Machine-learning estimates for materials that may not exist (not calculations):

Calculations on the ZrSiO4(101)–Al(111) interface with ML-r2SCAN+rVV10 with HSE06 band edges yield an electron barrier of 1.9 eV.
Calculations on the Pb-ended PbTiO3(100)–Nb(110) interface with ML-r2SCAN+rVV10 with HSE06 band edges yield an electron barrier of 0.6 eV.